ML estimates for possibly hypothetical materials (not simulated directly)

## InGaAs (In fraction 0.8125)/GaAsSb (Sb fraction 0.5) heterojunction, (001) orientation, at the in-plane lattice constant of Si0.5Ge0.5
ML-HSE06 + spin-orbit coupling results
remark: this method failed a lab check
conduction band offset Ec(GaAs0.5Sb0.5) − Ec(In0.8125Ga0.1875As): 0.72 eV

## Ag(001) on YF3(111) (β-YF3 structure)
ML-r2SCAN+rVV10 results
remark: this method failed a lab check
work of interfacial separation per unit area: 0.49 J/m²

## Bi2Pb2Ba (space group R-3m)
ML-r2SCAN+rVV10 results
K0: 33.3 GPa

## Ra2MgMoO6 (space group Fm-3m), (100) surface
ML-r²SCAN results
r2SCAN-calculated sulfur adsorption energy ΔE_S: -0.38 eV

## C8H4F3V (space group P21/c), F vacancy
ML-DD-RSH-CAM results
remark: further charges may be stable
acceptor ionization energy (0/-): 4.54 eV

## SrSe(100)/Zn2SiO4(21-31)
ML-r2SCAN+rVV10 with HSE06 band edges results
valence band offset Ev(SrSe) − Ev(Zn2SiO4): 2.16 eV

## V(110) on B-ended ScB2(11−21) (aluminium diboride structure)
ML-r2SCAN+rVV10 results
remark: this method failed a lab check
work of interfacial separation per unit area: 5.61 J/m²

## SrBi2Ta2O9 (space group Cmc21), Ge on Bi's site
an ML model of the study of a defect (r2SCAN, against HSE06's band edges) results
remark: further charges may be stable
defect formation energy (DFE) with EF at the center of the band gap, under defect-favoring growth conditions: 1.46 eV

## amorphous Si0.58Al0.35Sr0.07O1.755
ML-r²SCAN results
remark: a learned potential made the glass
formation energy: -3.02 eV/atom

## Ba5Nb3O13 (space group P-3)
ML-r²SCAN results
heat of formation: -3.07 eV/atom

## film of Sb(0001) on NdOBr(001)
ML-r2SCAN+rVV10 with HSE06 band edges results
remark: this method failed a lab check; 4f levels left out
electron barrier height: 1.95 eV

## LiBr·2H2O (space group P2_1/c), O(Br) defect, in the growth regime where the defect forms most readily
ML-r2SCAN+rVV10 with HSE06 band edges results
remark: further charges may be stable
midgap formation energy: 1.49 eV

## HfSe2 monolayer/IrTe2
ML-r2SCAN+rVV10 with HSE06 band edges results
remark: this method failed a lab check
electron barrier height: 0.30 eV

## InGaN2(110) [wurtzite (10-10)]/CaHBr(001)
ML-r2SCAN+rVV10 with HSE06 band edges results
valence band offset Ev(InGaN2) − Ev(CaHBr): 1.90 eV

## Sb2WO6 (space group Pnnm)
ML-r2SCAN+U results
conduction-band effective mass: 1.28 m_0

## GaCdAsO (space group R-3)
ML-TASK results
estimated band gap Eg: 0.64 eV

## film of NiS(02-21) on Sr3Ti2O7(001)
ML-r2SCAN+rVV10 with HSE06 band edges results
remark: this method failed a lab check
electron barrier height: 1.69 eV

## film of TaO2(100) on Sc2O2S(0001)
ML-r2SCAN+rVV10 with HSE06 band edges results
remark: this method failed a lab check
electron barrier height: 0.55 eV

## amorphous Al0.56Si0.18Sc0.17Ba0.09O1.545
ML-r2SCAN+rVV10 results
remark: a learned potential made the glass
volumetric mass density: 3.34 g/cm³

## TiGa3(001) deposited on ZnCr2O4(100)
ML-r2SCAN+rVV10 results
remark: this method failed a lab check
interface separation energy: 2.57 J/m²

## La4MnCr2Ge2Pt11 (space group P1)
ML-r²SCAN results
bare plasma frequency ωpl: 1.90 eV

## (01-18)-oriented GaNiCaSr surface (space group R3m)
ML-r2SCAN+rVV10 results
work function Φ: 2.88 eV

## ReMoW3C5 (space group Pm)
ML-r²SCAN results
intrinsic resistivity at 300 K: 16.1 micro-ohm cm

## CdSb2H4F16 (space group P-1)
ML-r2SCAN+rVV10 results
heat of formation: -2.23 eV/atom

## Sc6CuN4 (space group I4/mmm)
ML-r²SCAN results
estimated band gap Eg: 0.00 eV

## C8H9Cl2NO4 (space group P-1), calculated at 300 K
ML-r²SCAN results
κL (isotopically pure): 1.33 W/(m K)

## Sr2OF2 (space group R-3m)
ML-r2SCAN+rVV10 results
mean κ_lat at 300 K with no phonon–isotope scattering (r2SCAN phonon BTE): 6.0 W/(m K)

## Tl2LiSbSe4 (space group I-4)
ML-r2SCAN+rVV10 results
heat of formation: -0.52 eV/atom

## U3Sc (space group P1)
ML-r²SCAN results
bare plasma frequency ωpl: 2.57 eV

## ZrAg deposited on β-Ga2O3(010)
ML-r2SCAN with HSE06 band edges results
remark: this method failed a lab check
electron barrier height: 0.11 eV

## amorphous Si0.88Ge0.12O2
ML-r2SCAN+rVV10 results
remark: a learned potential made the glass
volumetric mass density: 2.40 g/cm³

## Te2SiSeS2 (space group P-1)
ML-HSE results
electronic dielectric constant: 7.13